Approximate values from a learned model for materials that may not exist (not first-principles results)

the tantalum nickel aluminum germanide Ta₃NiAl₃Ge₂ (P4₂/mnm) was studied in ML-r2SCAN, where its interband ε2 (3 eV) equals 17.7.

Within ML-r2SCAN, intermetallic Y₆Ag₅Ir (Cmmm) is found to have an interband ε2 (3 eV) of 6.91.

Within ML-r2SCAN, intermetallic Cu₃Pd₂Al (Cmmm) is found to have an interband ε2 (3 eV) of 8.8.

Within ML-r2SCAN, intermetallic In₂NiAl (P-1) is found to have an interband ε2 (3 eV) of 17.7.

Within ML-r2SCAN, intermetallic ScHfAu₂Ga₂ (P-6m2) is found to have an interband ε2 (3 eV) of 13.8.

intermetallic Cu₃Au₃Ga₂ (R32) was studied in ML-r2SCAN, where its interband ε2 (3 eV) equals 10.8.

the vanadium scandium germanide V₂Sc₃Ge₂ (R3m) was studied in ML-r2SCAN, where its interband ε2 (3 eV) equals 15.2.

Mn2NiAg7Rh4 (P63mc) was studied in ML-r2SCAN, where its interband ε2 (3 eV) equals 11.6.

Within ML-r2SCAN, ordered RhPdSb₀.₅As₀.₅ (P4mm) is found to have an interband ε2 (3 eV) of 13.4.

Within ML-r2SCAN, Zr₃Ta₂Al₃Fe₂C₄ (Cmmm) is found to have an interband ε2 (3 eV) of 14.9.

GeIr (Cmcm) was studied in ML-r2SCAN, where its interband ε2 (3 eV) equals 13.5.

Within ML-r2SCAN, intermetallic La₃Al₄ (Cmcm) is found to have an interband ε2 (3 eV) of 11.5.

Within ML-r2SCAN, intermetallic In₂Pt₉Zn (P4/mmm) is found to have an interband ε2 (3 eV) of 13.1.

Te₂Pd₃Ag₃ (P6₃/mmc) was studied in ML-r2SCAN, where its interband ε2 (3 eV) equals 11.7.

intermetallic PtBa₂Ga₈ (P31m) was studied in ML-r2SCAN, where its interband ε2 (3 eV) equals 15.1.

Within ML-r2SCAN, RhCoLaGe (F-43m) is found to have an interband ε2 (3 eV) of 14.3.

Within ML-r2SCAN, intermetallic RuPt₂Zn₅ (I4/mmm) is found to have an interband ε2 (3 eV) of 11.6.

Within ML-r2SCAN, intermetallic SnCo₂ (Fd-3m) is found to have an interband ε2 (3 eV) of 12.9.

In2Zr3Te6 (C2/m) was studied in ML-r2SCAN+rVV10, where its interband ε2 (3 eV) equals 8.8.

intermetallic Ir₂ZnAl₂ (P-3m1) was studied in ML-r2SCAN, where its interband ε2 (3 eV) equals 8.9.

Sr₂LaY₃Si₆Ni₈ (P-4m2) was studied in ML-r2SCAN, where its interband ε2 (3 eV) equals 8.8.

intermetallic Ca₃Pt (Cmcm) was studied in ML-r2SCAN, where its interband ε2 (3 eV) equals 3.54.

Mg8Al4Ga7BPt12Rh4 (Amm2) was studied in ML-r2SCAN, where its interband ε2 (3 eV) equals 10.7.

intermetallic NbV₅Ru₄ (P4/mmm) was studied in ML-r2SCAN, where its interband ε2 (3 eV) equals 30.5.